Read every value below as a machine-learned estimate of what the stated method would give, not as a calculation or measurement. Some random noise has been added.

What does ML-HSE06 hybrid DFT give for the binding energy (positive if they attract) (between neutral defects) of Se at the O position neighboring Bi at the O position in wurtzite BeO? 0.74 eV.
Going by ML-HSE06 hybrid DFT, the E$_{bind}$ (positive = bound) for neutral pair from neutral constituents for a Mg–Sb defect pair (MgZn–SbS) in zincblende ZnS should be 0.12 eV.
The ML-HSE06 hybrid DFT result for the pair binding energy (neutral pair from neutral constituents, positive = bound) of C replacing O adjacent to a Hf self-interstitial (C$_{\mathrm{O}}$–Hf$_{\mathrm{i}}$) in hafnium dioxide (Pca2$_1$, #29) is 5.2 eV.
The entry for a Bi–Pt defect pair (Bi_Se–Pt_W) in 2H-Se2W records the ML-HSE06 hybrid DFT complex binding energy (> 0 is attractive) for neutral defects as 0.9 eV.
The table lists the ML-HSE06 hybrid DFT binding energy (positive if they attract) (between neutral defects) for a hydrogen dopant on a nitrogen site neighboring a titanium dopant on a boron site (H_N–Ti_B) in h-BN as 5.83 eV.
Using ML-HSE06 hybrid DFT, we find that the binding energy (energy released when two neutral defects form a neutral pair) for the B-on-W substitution next to a single Se vacancy in ML WSe₂ is about 1.3 eV.
We consider P on La's site next to Si on O's site in rhombohedral LaAlO3 (R-3c), for which the ML-HSE06 hybrid DFT pair binding energy (neutral defects, positive = bound) is 5.9 eV.
Checked the ML-HSE06 hybrid DFT binding energy (positive if they attract) (between neutral defects) for a pair made of Mn incorporated on the Al sublattice and vanadium incorporated on the Al sublattice in alpha-aluminum oxide (R-3c) and got 2.5 eV.
Estimated binding energy (positive = bound) for neutral defects for a nearest-neighbor P_Ge–Crᵢ pair in α-quartz GeO₂ (P3₁21) (ML-HSE06 hybrid DFT): about 0.42 eV.
If you need the association energy (neutral defects, positive means attraction) for a W monovacancy adjacent to a Sr substitutional on W (V_W–Sr_W) in 2H-WSe2, ML-HSE06 hybrid DFT gives 1.0 eV.
The ML-HSE06 hybrid DFT data give the complex binding energy (sum of the two neutral formation energies minus that of the neutral pair) for the Te vacancy and Pd at a site normally held by Te on neighbouring sites in ML MoTe₂ as 0.33 eV.
As for the Te<sub>Sb</sub>–Se<sub>Sb</sub> pair in zinc-blende gallium(III) antimonide, the binding energy (neutral defects, positive = bound) with ML-HSE06 hybrid DFT comes out at 0.29 eV.
For the binding energy (positive if they attract) (between neutral defects) of a vacancy of Te next to Sb on Cd's site in zinc-blende CdTe (F-43m), ML-HSE06 hybrid DFT yields about 1.60 eV.
What does ML-HSE06 hybrid DFT give for the E_b (neutral defects, energy cost of separating the pair) of Bi on O's site next to interstitial Cl in anatase TiO2 (I41/amd)? 2.9 eV.
